Formula, Symmetry, Method, Reflectivity for light of wavelength 550 nm [%]
Nb2TiSb6, "C222, no. 21", ML-DFT (r2SCAN), 53.1